Machine-learned estimates follow: all values approximate what the named method would give, and none is a calculation or measurement. Some random noise has been added.

For the V_Zn defect immediately neighbouring As occupying one Te site in ZnTe, ML-predicted HSE06 gives the pair dissociation energy (energy needed to split the neutral pair into isolated neutral defects) as 0.0 eV.
Within ML-predicted HSE06, the neutral complex binding energy for the 1NN complex of one Te atom in place of a host S atom with P substituting for W in bulk 2H-WS2 comes to 1.1 eV.
Next is a vacant O site and Be on the N sublattice on neighbouring sites in Si2N2O (Cmc21), where ML-predicted HSE06 puts the complex binding energy (sum of the two neutral formation energies minus that of the neutral pair) at 2.7 eV.
Result for a complex of an extra C atom between lattice sites and one Ge atom in place of a host Ti atom at nearest-neighbour separation in anatase TiO2, ML-predicted HSE06 level, neutral-pair binding energy (positive when the pair is more stable than its separate neutral parts): 0.11 eV.
As for the 1NN complex of a single Ag interstitial with an extra Ti atom between lattice sites in Hf0.5Zr0.5O2 in hafnia's polar orthorhombic form, with Hf and Zr in alternate (001) planes, the pairing energy (isolated neutral defects minus neutral pair, positive if bound) with ML-predicted HSE06 comes out at 0.2 eV.
The ML-predicted HSE06 prediction for the defect-defect binding energy of a pair of adjacent defects in fluorite CaF2 comprising Se at a site normally held by F and the Al interstitial (remark: all defects neutral) is 6.42 eV.
Question: For one Zn atom in an interstitial position in the first coordination shell of N at an interstitial site in Hf0.5Zr0.5O2 in hafnia's polar orthorhombic form, with Hf and Zr in alternate (001) planes, what is the defect-pair binding energy (all species neutral, positive for attraction) in ML-predicted HSE06? Answer: 3.90 eV.
